These calculated values have been blurred a little, so none is exact

θ-Al2O3 (space group C2/m), interstitial H next to interstitial H / approximate HSE06 hybrid DFT / pair binding energy for EF at the CBM (isolated defects minus complex) 0.28 eV
monoclinic hafnia (space group P21/c), zirconium–titanium defect pair (Zr_{Hf}–Ti_{Hf}) / approximate HSE06 hybrid DFT / pair binding energy for Ti_{Hf}^{-} + Zr_{Hf}^{0} -> (Ti_{Hf}–Zr_{Hf})^{-} (isolated defects minus complex) -0.16 eV